We used a machine-learned model to estimate what the named method would give for every value below; these are not calculations or measurements. Some random noise has been added.

We report the ML-estimated HSE06 binding energy (separated minus paired, all defects neutral) for SiGe, ordered as zinc blende (the real alloy is random) containing Na on the Ge sublattice and Be at a site normally held by Si as nearest neighbours as 1.9 eV.
Our ML-estimated HSE06 estimate of the association energy (energy released on pairing, with all species neutral) for substitutional Ga on the Ge site and Ru at an interstitial site side by side in Ge is 0.9 eV.
This section concerns the defect in Ge made by adding the S interstitial to a vacancy with four As on neighbouring lattice sites (remark: all defects neutral), whose interstitial trapping energy in ML-estimated HSE06 is 1.02 eV.
Checked the ML-estimated HSE06 neutral complex binding energy for As at a site normally held by Y and Cl on the O sublattice on neighbouring sites in Y2O3 (Ia-3) and got 1.45 eV.
The interfacial work of separation (both surfaces relaxed, impurity retained by the one that binds it more strongly) obtained with ML-estimated r2SCAN for Cu3Au(111) on TiO2(110) (rutile structure) with H at a coverage of 0.62 ML trapped beneath the film (remark: not checked against measurements) is 0.6 J/m².
Note that the ML-estimated HSE06 neutral-state binding energy for an interstitial Au atom in the first coordination shell of an interstitial Co atom in SiGe is 1.4 eV.
The ML-estimated HSE06 value of the vacancy-dopant cluster binding energy (amount by which the neutral cluster lies below all its isolated neutral parts) for a single BeSn2V defect in silicon is 3.18 eV.
